Throughout this document, values are a machine-learned model's estimates of what the named functional would produce, not calculations or measurements. Some random noise has been added.

In this work, the interfacial dopant segregation energy for an interstitial F atom at the buried interface of PdSi (MnP type)-covered Ge (001) (remark: an idealized interface) at the surrogate r2SCAN level is -0.8 eV.
The surrogate r2SCAN data give the interface segregation energy (referenced to the dopant inside the semiconductor, negative if the best interface site attracts it) for a-Zn0.7Zr0.3O1.3 on Si (001) with the N interstitial at the interface (remark: an idealized interface; a learned potential made the glass) as -2.1 eV.
For an extra Ag atom between lattice sites at the Si (001) face beneath a layer of Na (remark: an idealized interface), surrogate r2SCAN gives the energy of segregation (dopant at the optimal interface site minus dopant in the semiconductor) as -2.39 eV.
When the LaS (relaxed from COD 1539531)/Ge (001) interface with substitutional Sb (remark: an idealized interface) is treated with surrogate r2SCAN, the energy of segregation (dopant at the optimal interface site minus dopant in the semiconductor) is about -1.39 eV.
For Ti at an interstitial site where Hf2Au meets SiGe (110) (remark: an idealized interface), surrogate r2SCAN gives the dopant segregation energy as -3.2 eV.
Surrogate r2SCAN interface segregation energy for the Zr interstitial at the Ti/SiGe (001) interface (remark: an idealized interface): -3.2 eV.
Turning to an interface between VH2 and Si (001) containing interstitial Cl (remark: an idealized interface), the surrogate r2SCAN dopant segregation energy amounts to -4.01 eV.
The short answer is that the surrogate r2SCAN best-site segregation energy for Be on a host lattice site at an interface site in the Pt3Sn/Ge (001) stack (remark: an idealized interface) is -1.0 eV.
For a single Fe interstitial where a-ScTaO4 meets Si (001) (remark: an idealized interface; a learned potential made the glass), surrogate r2SCAN gives the interfacial segregation energy (energy at the preferred interface site, taking the semiconductor interior as zero) as about -0.2 eV.
Entry for a single Ga atom replacing Si at the interface that Si (110) forms with YRh5 (remark: an idealized interface): surrogate r2SCAN solute segregation energy (energy with the dopant at its preferred interface site less that with it in the semiconductor) = -1.5 eV.
Based on surrogate r2SCAN, the interfacial dopant segregation energy for an interstitial Na atom at the interface between La and Si (001) (remark: an idealized interface) is estimated at -0.5 eV.
Evaluating the segregation energy (best interface site versus semiconductor bulk, negative values favour pile-up) for interstitial Zn at the plane of contact between Rh2Si (Co2Si type) and Si (111) (remark: an idealized interface) with surrogate r2SCAN gives -2.9 eV.
Entry for Zr at an interstitial site at the interface between Lu5Si3 and Si (001) (remark: an idealized interface): surrogate r2SCAN interface segregation energy = -2.61 eV.
As for a substitutional Sb atom at the interface that Si (111) forms with CaGe2 (remark: an idealized interface), the solute segregation energy (energy with the dopant at its preferred interface site less that with it in the semiconductor) with surrogate r2SCAN comes out at about -1.2 eV.
For Be at a site normally held by Si placed at the Hf3Si2 (U3Si2 type)-on-Si (111) interface (remark: an idealized interface), the interface segregation energy (referenced to the dopant inside the semiconductor, negative if the best interface site attracts it) expected from surrogate r2SCAN is -2.0 eV.
Evaluating the segregation energy per dopant atom for Mo at an interstitial site at the interface of ScCo on Si (110) (remark: an idealized interface) with surrogate r2SCAN gives about -2.4 eV.
For the Cl interstitial in the interfacial region of ErSi (CrB type)/Si (110) (remark: an idealized interface), the surrogate r2SCAN dopant segregation energy is about -4.3 eV.
